Estimates from a network trained on simulations.

melt-quenched amorphous S34Ge24Te24Ga18 by ML-hybrid DFT (HSE06) (remark: a learned potential made the glass) -> predicted electronic gap not counting tail states 1.88 eV
amorphous Sb74Al26 oxide by ML-DFT (r2SCAN) (remark: a learned potential made the glass) -> predicted electronic gap counting tail states 2.54 eV
amorphous As10Ga9Te81 by ML-r²SCAN+D3 (remark: a learned potential made the glass) -> predicted electronic gap not counting tail states 0.89 eV
melt-quenched amorphous Te83Ga17 by ML-r²SCAN+D3 (remark: a learned potential made the glass) -> predicted electronic gap not counting tail states 0.90 eV
amorphous Si78Ta22 oxynitride with 38% N by ML-hybrid DFT (HSE06) (remark: a learned potential made the glass) -> predicted electronic gap counting tail states 3.27 eV
melt-quenched amorphous S49Ge26Se13Si9Sb3 by ML-hybrid DFT (HSE06) (remark: a learned potential made the glass) -> predicted electronic gap not counting tail states 2.67 eV
melt-quenched amorphous SiO2-La2O3-Al2O3 (molar ratio 69.3:26.8:3.9) by ML-DFT (r2SCAN) (remark: a learned potential made the glass) -> predicted electronic gap counting tail states 4.55 eV
melt-quenched amorphous La2O3-Ta2O5-Al2O3 (molar ratio 41:36:23) by ML-hybrid DFT (HSE06) (remark: a learned potential made the glass) -> predicted electronic gap counting tail states 5.16 eV
melt-quenched amorphous S77As14Ga9 by ML-hybrid DFT (HSE06) (remark: a learned potential made the glass) -> predicted electronic gap not counting tail states 2.46 eV
melt-quenched amorphous Si0.79Al0.15Y0.06O1.73N0.11 by ML-hybrid DFT (HSE06) (remark: a learned potential made the glass) -> predicted electronic gap counting tail states 5.33 eV
melt-quenched amorphous Si0.36Sr0.33Al0.31O0.79N0.48 by ML-hybrid DFT (HSE06) (remark: a learned potential made the glass) -> predicted electronic gap counting tail states 3.71 eV
melt-quenched amorphous S42Se34Ge19Ga5 by ML-r²SCAN+D3 (remark: a learned potential made the glass) -> predicted electronic gap not counting tail states 1.91 eV
melt-quenched amorphous SrO-SiO2-Al2O3-Sc2O3 (molar ratio 54.5:31.8:11.4:2.3) by ML-DFT (r2SCAN) (remark: a learned potential made the glass) -> predicted electronic gap counting tail states 4.06 eV
melt-quenched amorphous As47Te47Si6 by ML-hybrid DFT (HSE06) (remark: a learned potential made the glass) -> predicted electronic gap not counting tail states 1.44 eV
amorphous Sb88Y12 oxynitride with 35% N by ML-hybrid DFT (HSE06) (remark: a learned potential made the glass) -> predicted electronic gap counting tail states 2.63 eV
melt-quenched amorphous Si0.85Y0.15O1.68N0.17 by ML-DFT (r2SCAN) (remark: a learned potential made the glass) -> predicted electronic gap counting tail states 4.08 eV
melt-quenched amorphous Te58Sb23S11Si8 by ML-hybrid DFT (HSE06) (remark: a learned potential made the glass) -> predicted electronic gap not counting tail states 1.45 eV
melt-quenched amorphous Si0.41La0.3Al0.29O1.37N0.22 by ML-hybrid DFT (HSE06) (remark: a learned potential made the glass) -> predicted electronic gap counting tail states 4.62 eV
melt-quenched amorphous SiO2-MgO-Y2O3-Al2O3 (molar ratio 57.4:36.2:4.3:2.1) by ML-hybrid DFT (HSE06) (remark: a learned potential made the glass) -> predicted electronic gap counting tail states 5.56 eV
melt-quenched amorphous Ge36Te24Ga23Se17 by ML-hybrid DFT (HSE06) (remark: a learned potential made the glass) -> predicted electronic gap not counting tail states 1.66 eV
melt-quenched amorphous SiO2-SrO-Ta2O5 (molar ratio 48.4:41.8:9.9) by ML-hybrid DFT (HSE06) (remark: a learned potential made the glass) -> predicted electronic gap counting tail states 5.25 eV
melt-quenched amorphous As56S44 by ML-hybrid DFT (HSE06) (remark: a learned potential made the glass) -> predicted electronic gap not counting tail states 2.30 eV
melt-quenched amorphous S48P27Sb16Ge9 by ML-r²SCAN+D3 (remark: a learned potential made the glass) -> predicted electronic gap not counting tail states 1.75 eV
melt-quenched amorphous La2O3-doped SiO2 (2 mol% La2O3) by ML-DFT (r2SCAN) (remark: a learned potential made the glass) -> predicted electronic gap counting tail states 5.04 eV
melt-quenched amorphous Si0.87Ti0.1Y0.03O1.65N0.22 by ML-DFT (r2SCAN) (remark: a learned potential made the glass) -> predicted electronic gap counting tail states 2.54 eV
melt-quenched amorphous Ga0.54Al0.41Ti0.05O1.02N0.34 by ML-hybrid DFT (HSE06) (remark: a learned potential made the glass) -> predicted electronic gap counting tail states 3.54 eV
melt-quenched amorphous SiO2-SrO-Al2O3 (molar ratio 67:24.9:8.1) by ML-hybrid DFT (HSE06) (remark: a learned potential made the glass) -> predicted electronic gap counting tail states 5.49 eV
melt-quenched amorphous Ta2O5-doped SiO2 (1.5 mol% Ta2O5) by ML-DFT (r2SCAN) (remark: a learned potential made the glass) -> predicted electronic gap counting tail states 5.06 eV
amorphous S12Sb12Te54Se22 by ML-r²SCAN+D3 (remark: a learned potential made the glass) -> predicted electronic gap not counting tail states 0.98 eV
amorphous silicon lanthanum oxynitride (La/(Si+La) = 0.08, N/(N+O) = 0.05) by ML-hybrid DFT (HSE06) (remark: a learned potential made the glass) -> predicted electronic gap counting tail states 5.22 eV
melt-quenched amorphous SiO2-La2O3-Y2O3 (molar ratio 76.5:18.5:4.9) by ML-hybrid DFT (HSE06) (remark: a learned potential made the glass) -> predicted electronic gap counting tail states 5.82 eV
amorphous Si82Ta18 oxynitride with 28% N by ML-hybrid DFT (HSE06) (remark: a learned potential made the glass) -> predicted electronic gap counting tail states 3.41 eV